Compound & Space group & Functional & Largest atomic magnetic moment [μ_B] \\
\hline
CrGaMgO4 & P4_122, #91 & ML-r2SCAN+U & 2.45 \\
AgHf3Mg12MoSb16Sn7 & Cmm2, #35 & ML-r2SCAN+rVV10 & 1.85 \\
CrI2O8 & R3m, #160 & ML-r2SCAN+U & 1.92 \\
columbite manganese niobate & - & ML-hybrid DFT (HSE06) & 4.3 \\
EuAlMoPt & R3 & ML-DFT (r2SCAN) & 6.8 \\
Sr3Cu2In3 & Cmcm & ML-r2SCAN+rVV10 & 0.078 \\
BiV2O4 & Fd-3m & ML-DFT (r2SCAN) & 1.71 \\
MgMn3O4 & Pmm2, #25 & ML-r2SCAN+U & 4.1 \\